Output of a DFT surrogate for materials that may not exist (not calculations):

compound & space group & case & theory & ionization energy [eV] \\
\hline
SiS$_2$ (100) & No. 72 & from the bulk band edges & ML-r2SCAN+rVV10 & 6.42 \\